Surrogate-model predictions

| formula | method | remark | work of separation [J/m²] |
|---|---|---|---|
| Ca(110) on LaH2(111) | ML-estimated r²SCAN+rVV10 | - | 0.81 |
| MgSe2(100) on Pb2OClF(010) | ML-estimated r²SCAN+rVV10 | - | 0.35 |
| MoB2(01-12) on PdGe(011) | ML-estimated r²SCAN+rVV10 | - | 2.52 |
| R-3m SrUO4(01-12) on Pnnm Bi2O2S(110) | ML-estimated r²SCAN+rVV10 | - | 0.54 |
| ZnSb(100) on KMgF3(100) | ML-estimated r²SCAN+rVV10 | - | 0.21 |
| NbGa3(001) on BaSe3(001) | ML-estimated r²SCAN+rVV10 | this method failed a lab check: work of separation | 1.57 |
| PdHg(101) on BaNbO3(100) | ML-estimated r²SCAN+rVV10 | - | 1.43 |
| TiH2(112) on NbC(100) | ML-estimated r²SCAN+rVV10 | - | 2.16 |
| P4/mmm TiAlN2(001) [rock salt (100)] on I-4 Ni3P(110) | ML-estimated r²SCAN+rVV10 | - | 3.13 |
| SrSnO3(010) on GaAs(110) | ML-estimated r²SCAN+rVV10 | - | 1.31 |
| P63/mmc Zr(0001) on P-3m1 CaMg2As2(0001) | ML-estimated r²SCAN+rVV10 | this method failed a lab check: work of separation | 1.5 |
| Ru7B3(10-10) on RbBr(100) | ML-estimated r²SCAN+rVV10 | this method failed a lab check: work of separation | 0.78 |
| P4/mbm V3B2(110) on P4/mmm BaNb4O6(100) | ML-estimated r²SCAN+rVV10 | - | 4.12 |
| Fe3Al(100) on Mo(100) | ML-estimated r²SCAN+rVV10 | - | 5.06 |
| Pd(110) on Na4OI2(001) | ML-estimated r²SCAN+rVV10 | this method failed a lab check: work of separation | 0.87 |
| Im-3m Nb(111) on R-3c GaF3(0001) | ML-estimated r²SCAN+rVV10 | this method failed a lab check: work of separation | 3.04 |
| Ir(001) coating on zircon-type YPO4(100) | ML-estimated r²SCAN+rVV10 | this method failed a lab check: a work of adhesion's change between two substrates | 0.97 |
| YH2(111) on Co2AlSi2(01-11) | ML-estimated r²SCAN+rVV10 | - | 1.88 |
| Ca(001) coating on Hf-ended orthorhombic perovskite-type SrHfO3(010) | ML-estimated r²SCAN+rVV10 | this method failed a lab check: a work of adhesion's change between two substrates | 1.08 |
| Pm-3m AuZn(100) on P4/nmm BaHCl(001) | ML-estimated r²SCAN+rVV10 | this method failed a lab check: work of separation | 0.46 |
| P63/mmc Ti3AlC2(0001) on P4mm PbTiO3(100) | ML-estimated r²SCAN+rVV10 | this method failed a lab check: work of separation | 3.24 |
| P-6m2 ZrTe(10-10) on I-4 Ni3P(100) | ML-estimated r²SCAN+rVV10 | - | 1.48 |
| YGa2(10-11) on Ge2As2Te5(0001) | ML-estimated r²SCAN+rVV10 | this method failed a lab check: work of separation | 0.84 |
| Si(110) on Ge(100) | ML-estimated r²SCAN+rVV10 | - | 1.97 |
| AgBr(110) on ZnSiAs2(101) | ML-estimated r²SCAN+rVV10 | - | 0.77 |
| CsCl(100) on Gd3BiO3(100) | ML-estimated r²SCAN+rVV10 | - | 0.79 |
| Cu3Al(100) on TaSb2(001) | ML-estimated r²SCAN+rVV10 | - | 2.75 |
| Y2C(10-14) on Pd4Se(001) | ML-estimated r²SCAN+rVV10 | - | 3.94 |
| Pm-3m ScPd3(100) on Pm-3m Ba3SnO(111) | ML-estimated r²SCAN+rVV10 | - | 2.38 |
| Fm-3m Co2MnSi(111) on P63/mmc YSF(0001) | ML-estimated r²SCAN+rVV10 | this method failed a lab check: work of separation | 1.28 |
| Pm-3m CoGa(110) on P42/ncm AuI(001) | ML-estimated r²SCAN+rVV10 | this method failed a lab check: work of separation | 0.35 |
| PtAl(110) on CuAl(001) | ML-estimated r²SCAN+rVV10 | - | 3.26 |